Estimates, from a fitted model

ML-estimated optical dielectric constant:
GaAlS3 is 4.9
Si2.55Ge0.45N4 is 4.2
Ga0.4Ir0.6Br3 is 4.4
AgTa0.5P0.5O3 is 3.9
MnBi0.24Sb1.76Te4 is 30
LuBr3 is 3.4
LaMn4SbO4 is 7.2
Fe(SeS4)2 is 6.4
O0.95Si0.05 is 2.6
YTiS3 is 9
GdSO4 is 3.1
EuZn2N2 is 9
I3N is 7.1
I0.776Pt0.194S2 is 6.5
CsHoZnS3 (Cmcm, orthorhombic) is 4.6
ZrV6Cu4O21 is 4.3
AlCrF6 is 2.2
PtBr2 is 5.9
SnP2Se6 (R3) is 9
MnSnAg2Se4 is 7.8
AgYbTe2 is 11
Al0.41Cd0.03Ga0.5376B0.0224N is 4.7
LiBrO3 is 3.0
CsRb3H4 is 2.9
Gd2Bi2Cl2O5 is 4.8
Zr2N2O is 7.1
Cl2O is 3.8
In0.13Ga0.87Se is 7.4
CaCeN2 is 8
Ba3V6Cu8Se2O30 is 4.2
PbO0.7Se0.3 is 9
MnCaF6 is 2.2